Surrogate-model predictions

Li on the Hf site neighboring an O vacancy defect in monoclinic hafnium(IV) oxide was studied in surrogate hybrid DFT (HSE06), where its pairing energy (> 0 is attractive) for neutral defects equals 6.77 eV.